Estimates for ideal, clean interfaces

According to surrogate r2SCAN+rVV10, Fm-3m Rb2TeCl6(110) on Cmc21 K2S3(100) has a work of separation of 0.3 J/m².
At the surrogate r2SCAN+rVV10 level, Bi4Se3 (0001) on a strontium (0001) substrate shows a work of separation of 2 J/m².
At the surrogate r2SCAN+rVV10 level, iron (100) on an yttrium platinum antimonide (110) substrate (remark: this method failed a lab check: work of separation) shows a work of separation of 2.4 J/m².
At the surrogate r2SCAN+rVV10 level, the titanium (0001)–ditungsten carbide (111) interface (remark: this method has passed no lab check, and failed one on pairs that react) shows a work of separation of 5.1 J/m².